Machine-learning estimates for materials that may not exist (not first-principles results):

[ML-r2SCAN] Sc₁₂GaTe₄Se₅ [P6̄m2, hexagonal]: reflectance at the dip minimum = 26 %
[ML-r2SCAN] Nb₂Mn₃Ru [C2/m, monoclinic]: reflectance at the dip minimum = 56 %
[ML-r2SCAN] LaNbFe [P4/nmm]: reflectance at the dip minimum = 54 %
[ML-r2SCAN] ZnAg₆Sn [P1̄, triclinic]: reflectance at the dip minimum = 65 %
[ML-r2SCAN] Re₂Ni₃Ir₄ [C2/m, monoclinic]: reflectance at the dip minimum = 64 %
[ML-r2SCAN] Fe7Pt3 [C2/m]: reflectance at the dip minimum = 52 %
[ML-r2SCAN] CaY2Ag2Al7 [R-3m]: reflectance at the dip minimum = 55 %
[ML-r2SCAN] Zr7Sc2BIr6C6 [P31m]: reflectance at the dip minimum = 45 %
[ML-r2SCAN+rVV10] Y₆SbTe₃Se₂ [C2/m, monoclinic]: reflectance at the dip minimum = 19 %
[ML-r2SCAN] K₅Nb₄TeC₃O₈ [Pmm2, orthorhombic]: reflectance at the dip minimum = 15 %
[ML-r2SCAN] Na₃Sc₂O₇ [I4/mmm, tetragonal]: reflectance at the dip minimum = 3 %
[ML-r2SCAN] Al₅As₃Ir₂W [I4/mcm, tetragonal]: reflectance at the dip minimum = 39 %